# Properties predicted by machine learning for possibly hypothetical materials

ML-r2SCAN+rVV10 run on film of Fm-3m CaF₂ (110) on Pm-3m BaSnO₃ (100) finished: interface dipole = -0.80 eV
ML-r2SCAN+rVV10 run on R-3 In6WO12(12-3-1) on R-3m NaHoS2(0001) finished: interface dipole = 2.24 eV
ML-r2SCAN+rVV10 run on film of Pbcn AlTaO₄ (010) on Pna2₁ CdP₂ (100) finished: interface dipole = -0.04 eV
ML-r2SCAN+rVV10 run on film of Pnma Ca₃AsN (001) on Pm-3m RbAu (110) finished: interface dipole = -0.18 eV
ML-r2SCAN+rVV10 run on film of I4/mmm NbPd₃ (001) on P6₃/mmc MoTe₂ (0001) finished: interface dipole = 0.50 eV
ML-r2SCAN+rVV10 run on film of Fm-3m PbF₂ (111) on R-3m MgB₉N (10-11) finished: interface dipole = -0.67 eV
ML-r2SCAN+rVV10 run on film of Pnma Sr₃SiO (010) on P6₃mc CdSe (10-10) finished: interface dipole = -2.23 eV
ML-r2SCAN+rVV10 run on film of P-3m1 CaMg₂N₂ (0001) on I4/mmm Cs₂HgO₂ (110), lattice match 3 finished: interface dipole = 1.42 eV